Estimated by a model fitted to DFT

## alpha-quartz SiO2, Al on Si's site next to a vacancy of Si
surrogate HSE06 results
complex binding energy, Al_Si(-1) + v_Si(0) → Al_Si–v_Si(-1): 0.98 eV

## HfZrO4 (Pc), Be interstitial immediately neighbouring Y occupying one Zr site, an ordered alloy
surrogate HSE06 results
E_B (neutral): 3.64 eV

## 4H-SiC, substitutional Au on the Si sublattice paired with Be substituting for Si
ML-predicted HSE06 results
binding energy associated with Au_Si(-1) + Be_Si(-1) → Au_Si–Be_Si(-2): 0.23 eV